Surrogate-model predictions

[ML-estimated HSE06] m-HfO2, Be_{i}-N_{i} pair (remark: shallow levels aren't counted): charge-state transition level (4+/3+) referenced to the VBM = 1.42 eV